Properties predicted by machine learning for materials that may not exist (not first-principles results)

Pd(001) on K-ended KMgF3(001) (cubic perovskite structure); ML-r2SCAN+rVV10 with HSE06 band edges; Schottky barrier Φn: 5.7 eV
LiAgMnCl6 (P-6); ML-r2SCAN+U+rVV10; effective mass of holes: 2.5 m0
Ti2RhCu2 (Cmmm), (20-1) surface; ML-RPBE; energy of nitrogen adsorption with the revised Perdew–Burke–Ernzerhof (RPBE) functional: -1.7 eV
NdBiAl2O6 (Imm2); ML-r2SCAN; static εr: 47